Machine-learning estimates, not calculations

{"formula": "dimolybdenum carbide (111) (ζ-Fe2N structure)/thallium(0001) interface", "xc": "ML-estimated r2SCAN+rVV10", "remark": "this method has passed no lab check, and failed one on pairs that react", "ideal work of separation [J/m^2]": 1.9}
{"formula": "Pbcn Mo2C(101) on P-3m1 La2O2S(0001)", "xc": "ML-estimated r2SCAN+rVV10", "remark": "this method failed a lab check: work of separation", "ideal work of separation [J/m^2]": 1.9}
{"formula": "Pm-3m HfRu(100)/P-6m2 LiPd(0001)", "xc": "ML-estimated r2SCAN+rVV10", "ideal work of separation [J/m^2]": 4.5}
{"formula": "Pnma platinum monogermanide (001)/P42/mnm molybdenum dioxide (100)", "xc": "ML-estimated r2SCAN+rVV10", "ideal work of separation [J/m^2]": 0.8}
{"formula": "nickel monosilicide (011) (MnP structure)/barium(110) interface", "xc": "ML-estimated r2SCAN+rVV10", "remark": "this method has passed no lab check, and failed one on pairs that react", "ideal work of separation [J/m^2]": 2.3}
{"formula": "Pm-3m PrCd(111)/P63/mmc molybdenum ditelluride (0001)", "xc": "ML-estimated r2SCAN+rVV10", "remark": "this method failed a lab check: work of separation", "ideal work of separation [J/m^2]": 1.1}
{"formula": "Im-3m tungsten(111)/F-43m beryllium telluride (100)", "xc": "ML-estimated r2SCAN+rVV10", "remark": "this method failed a lab check: work of separation", "ideal work of separation [J/m^2]": 2.8}
{"formula": "P4/nmm bismuth oxychloride (001)/I4/mcm silver tetrafluoroaurate (100)", "xc": "ML-estimated r2SCAN+rVV10", "ideal work of separation [J/m^2]": 0.3}
{"formula": "R-3 ZnPtF6(01-12)/P2/c indium tantalate (110)", "xc": "ML-estimated r2SCAN+rVV10", "ideal work of separation [J/m^2]": 0.7}
{"formula": "R-3c gallium oxide (10-11)/P41212 tellurium dioxide (100)", "xc": "ML-estimated r2SCAN+rVV10", "ideal work of separation [J/m^2]": 0.7}
{"formula": "C2/m Ni3Sn4(001) on P6/mmm LaGa2(10-12)", "xc": "ML-estimated r2SCAN+rVV10", "ideal work of separation [J/m^2]": 1.9}
{"formula": "P63/mmc vanadium phosphide (10-10)/Fm-3m gold(100)", "xc": "ML-estimated r2SCAN+rVV10", "ideal work of separation [J/m^2]": 2.2}
{"formula": "P63/mmc Ti3SiC2(0001) on F-43m GaAs(111)A", "xc": "ML-estimated r2SCAN+rVV10", "remark": "this method failed a lab check: work of separation", "ideal work of separation [J/m^2]": 3}
{"formula": "F-43m NbRuSb(110) on I-43m Li3NbO4(110)", "xc": "ML-estimated r2SCAN+rVV10", "ideal work of separation [J/m^2]": 0.9}
{"formula": "Pm-3m LaZn(100)/Pnma titanium monoboride (001)", "xc": "ML-estimated r2SCAN+rVV10", "ideal work of separation [J/m^2]": 3.1}
{"formula": "Pnnm chromium tetraboride (100)/I4/mcm Zr2Ni(101)", "xc": "ML-estimated r2SCAN+rVV10", "ideal work of separation [J/m^2]": 5.2}